These calculated values have been blurred a little, so none is exact

4H-silicon carbide, (Al_Si + H_i) complex / approximate HSE / complex binding energy (neutral defects, > 0 is attractive): 3.28 eV